Machine-learning estimates, not calculations

Pm-3n W(111) on R-3m PtCoO2(0001) was studied in surrogate r2SCAN+rVV10, where its separation work equals 7.12 J/m².
Within surrogate r2SCAN+rVV10, PtCoO2(0001) on top of YSe(100) is found to have a separation work of 4.48 J/m².
Within surrogate r2SCAN+rVV10, Fm-3m ThN(100) on C2/c BiVO4(010) (remark: this method failed a lab check: work of separation) is found to have a separation work of 2.47 J/m².
MoSi2(101) covered by La(001) was studied in surrogate r2SCAN+rVV10 (remark: this method has passed no lab check, and failed one on pairs that react), where its ideal work of separation (W_sep) equals 2.99 J/m².
Within surrogate r2SCAN+rVV10, Cd(0001) on SrVO3(110) (cubic perovskite structure) (remark: this method has passed no lab check, and failed one on pairs that react) is found to have an ideal work of separation (W_sep) of 0.58 J/m².
Within surrogate r2SCAN+rVV10, Cmcm TiSi2(021) on Fm-3m Ag(110) is found to have a separation work of 1.97 J/m².
F-43m InP(111)A on P-3m1 CaMg2Sb2(0001) was studied in surrogate r2SCAN+rVV10, where its separation work equals 0.94 J/m².
Within surrogate r2SCAN+rVV10, SnS2(0001) on top of MgI2(0001) is found to have a separation work of 0.2 J/m².
NaBr(100) on top of Ba2NF(01-12) was studied in surrogate r2SCAN+rVV10, where its separation work equals 0.27 J/m².
PdSi(101) on top of hexagonal BN(0001) was studied in surrogate r2SCAN+rVV10 (remark: this method failed a lab check: work of separation), where its separation work equals 0.38 J/m².
Within surrogate r2SCAN+rVV10, Ta2GaC(0001) on top of Cu3Ge(001) is found to have a separation work of 4.08 J/m².
Co2Si(100) on top of HfN(100) was studied in surrogate r2SCAN+rVV10, where its separation work equals 4.42 J/m².
Within surrogate r2SCAN+rVV10, LiTl(110) on top of BaBr2(100) (remark: this method failed a lab check: work of separation) is found to have a separation work of 0.54 J/m².
SnF4(001) on top of Cu2S(101) was studied in surrogate r2SCAN+rVV10, where its separation work equals 0.44 J/m².
Within surrogate r2SCAN+rVV10, Y5Si3(10-10) on top of Ni3Se2(10-11) is found to have a separation work of 2.42 J/m².
ThTe(100) on top of Cr2AlC(0001) was studied in surrogate r2SCAN+rVV10, where its separation work equals 3.9 J/m².
ScGe(001) on top of La3TaO7(110) was studied in surrogate r2SCAN+rVV10 (remark: this method failed a lab check: work of separation), where its separation work equals 1.47 J/m².
Li(100) on top of Li2PdO2(011) was studied in surrogate r2SCAN+rVV10 (remark: this method failed a lab check: work of separation), where its separation work equals 1.13 J/m².
Er(10-10) on top of Ta3N5(110) was studied in surrogate r2SCAN+rVV10 (remark: this method failed a lab check: work of separation), where its separation work equals 3.51 J/m².
MoSi2(101) on top of Ti6O(0001) was studied in surrogate r2SCAN+rVV10, where its separation work equals 4.41 J/m².
ScCl3(0001) on top of 4H SiC(0001)B was studied in surrogate r2SCAN+rVV10, where its separation work equals 0.38 J/m².
TbAs(100) on top of Ag2ZnSnS4(001) was studied in surrogate r2SCAN+rVV10 (remark: this method failed a lab check: work of separation), where its separation work equals 0.8 J/m².
InS(101) on top of cubic CdSe(110) was studied in surrogate r2SCAN+rVV10, where its separation work equals 0.39 J/m².
P63/mmc Ru(10-10) on Cmcm CaTi2O4(001) was studied in surrogate r2SCAN+rVV10, where its separation work equals 2.61 J/m².